# Output of a DFT surrogate for materials that may not exist

ML-r2SCAN+rVV10 run on Zn2AuRh3Y2 [P4/mmm] finished: formation enthalpy = -0.70 eV atom⁻¹
ML-RPBE run on FeMnScSi2 [I-4m2], (0 0 1)-oriented surface finished: adsorption energy of atomic chlorine at the GGA-RPBE level = -2.12 eV
ML-r2SCAN run on Nd2Fe2O3Se2 [I4/mmm], at 300 K finished: isotope-pure lattice thermal conductivity (LTC) = 3.7 W m⁻¹ K⁻¹
ML-r2SCAN+rVV10 run on amorphous Fe84H11O5 at 2.207 g/cm³ (remark: a learned potential made the glass) finished: Young's modulus E = 158 GPa
an ML model of a dielectric-dependent hybrid+SOC run on PbZr0.5Hf0.5O3/Sr0.5Ca0.5Hf0.75Sn0.25O3 on Ba0.5Sr0.5Sn0.25Ge0.75O3(001) (remark: this method failed a lab check) finished: valence-band edge of the first layer above that of the second layer = 1.40 eV
ML-HSE06 on a learned potential's paths run on Ga2IrCr [P2_1/c], interstitial chromium (Cr_i) diffusion, path: the easiest finished: migration energy = 0.90 eV
ML-r2SCAN with hybrid band edges run on amorphous Al0.7Zr0.3O1.2N0.3 on InGaSb2 (remark: a learned potential made the glass; this method failed a lab check) finished: ΔEc (insulator minus the semiconductor) = 2.56 eV
ML-r2SCAN+rVV10 with HSE06 band edges run on Pnma Ca2Sn(001) on C2/m BiSe2(100) finished: valence-band edge of the film above that of the substrate = 0.91 eV